At the ML-HSE level, the (02$\bar{1}$) surface of Ti$_{2}$SiO$_{6}$ (space group P1) (from the bulk band edges) shows an ionization potential (IP) of 9.04 eV.
At the ML-HSE level, the (110) surface of RbAuO (space group I4/mmm) (from the bulk band edges) shows an ionization potential (IP) of 4.03 eV.
At the ML-r²SCAN level, the (121) surface of Mn10Ge5Se12S8 (space group Pnma) (from the bulk band edges) shows an ionization potential (IP) of 5.50 eV.
At the ML-r²SCAN+U level, the (01$\bar{1}$2) surface of Sr$_{4}$CdO$_{6}$ (space group R$\bar{3}$c) (from the bulk band edges) shows an ionization potential (IP) of 2.83 eV.
According to ML-HSE, the (010) surface of NaCaPaS4 (space group Cc) (from the bulk band edges) has an ionization potential (IP) of 6.22 eV.
At the ML-r²SCAN level, the (103) surface of Ba$_{3}$Al$_{2}$O$_{6}$ (space group I4/mmm) (from the bulk band edges) shows an ionization potential (IP) of 3.51 eV.
At the ML-r²SCAN level, the (001) surface of Y2WN4 (space group Pnma) (from the bulk band edges) shows an ionization potential (IP) of 5.39 eV.
According to ML-HSE, the (001) surface of Fe$_{2}$MoO$_{4}$ (space group Fddd) (from the bulk band edges) has an ionization potential (IP) of 5.32 eV.
At the ML-r²SCAN level, the (21-31) surface of CaMg2Hg3O6 (space group P-6) (from the bulk band edges) shows an ionization potential (IP) of 5.72 eV.
At the ML-HSE level, the (010) surface of PbP2S6 (space group Fdd2) (from the bulk band edges) shows an ionization potential (IP) of 6.90 eV.
At the ML-r²SCAN level, the (120) surface of AgCo(SeO$_{3}$)$_{2}$ (space group Pna2$_{1}$) (from the bulk band edges) shows an ionization potential (IP) of 6.52 eV.
According to ML-r²SCAN, the (010) surface of MgCd4O5 (space group C2/m) (from the bulk band edges) has an ionization potential (IP) of 5.31 eV.